Estimates, from a fitted model

Columns: ML-estimated characteristic Debye temperature [K]; ML-estimated ΔH_f [eV/at.]; ML-estimated highest optical mode frequency [cm-1]
Zr$_2$Pd$_{0.19}$Fe$_{0.81}$: 250 -0.24 224
Ni$_{0.92}$Hg$_{0.08}$: 380 0.01 281
P0.9Mo0.1: 460 -0.22 530
CdCo$_3$C: 420 0.08 665
KFeAs: 240 -0.40 287
ZnGaAgSe$_3$: 220 -0.63 268
Sn0.54Pb0.46S: 200 -0.53 260
Ru$_{0.8}$As$_{0.2}$: 360 -0.06 289
Nb$_3$CoS$_{1.8}$Se$_{4.2}$: 280 -0.98 373
BaNi$_2$S$_3$ (Cmcm, #63): 290 -1.11 370
Na0.2Ca0.8Cu3Ir4O12: 400 -1.07 695
Li$_{0.9}$Ag$_{0.1}$ (Im$\bar{3}$m, #229): 290 -0.01 377
V$_3$SiIr: 420 -0.56 420
Y$_2$NiAl$_8$ (P4/mmm, #123): 500 -0.48 354
ZrAlAu$_2$: 170 -0.65 202
Co$_6$Rh$_6$N: 390 -0.02 352
Tb0.49Nd0.51RhSn5: 230 -0.55 208
Na$_5$Si$_{10}$Sb$_{16}$: 200 -0.11 384
K$_{2.3}$Rb$_{0.7}$Sb$_2$Au$_3$: 140 -0.42 195
La$_3$Pt$_4$Sm$_4$: 170 -0.96 150
CdCo$_{0.3}$Ni$_{2.7}$C: 330 -0.02 661
LaNiAs$_3$: 300 -0.85 253
Hf0.74Nb0.26Fe2: 390 -0.24 340
N$_3$B$_4$ (Immm, #71): 1200 -0.88 1390
Tb0.6Er0.4Co4B (P6/mmm): 400 -0.33 490
AlB$_2$Hf: 600 -0.71 750
AlSe2: 210 -0.86 421
Cd$_2$SiS$_4$: 250 -0.82 534
NbNiFeRh (Pmmm): 420 -0.29 254
BaTe$_3$O$_8$: 270 -1.59 773
As$_6$Te$_3$O$_{20}$: 340 -1.29 902
Rh$_{0.48}$Ni$_{5.52}$W$_6$C: 390 -0.10 522